Machine-learning estimates, not calculations

Within estimated HSE06, Cl on C's site next to interstitial Li in 4H-SiC [P63mc] is found to have a complex binding energy, Cl_C(-1) + Li_i(+1) + e⁻ → Cl_C–Li_i(-1) of 1.49 eV.
C on N's site next to C on Si's site in beta-Si3N4 [P63/m] was studied in estimated HSE06, where its Fermi-level-dependent binding energy at the conduction band's bottom equals -0.73 eV.
Within estimated HSE06, the Cl_O-Ni_i pair in θ-Al2O3 [C2/m] is found to have a neutral binding energy of 0.67 eV.
Within ML-estimated HSE06, Si occupying one O site paired with the Na_i defect at nearest-neighbour distance in rutile GeO2 [P42/mnm] is found to have a binding energy (positive if they attract) (Si_O(+2) + Na_i(+1) → Si_O–Na_i(+3)) of -0.21 eV.